{"formula": "Ni3Si in contact with 4H-SiC(000-1)", "xc": "ML-r²SCAN with HSE06 band edges", "remark": "this method failed a lab check", "electron barrier height [eV]": 1.15}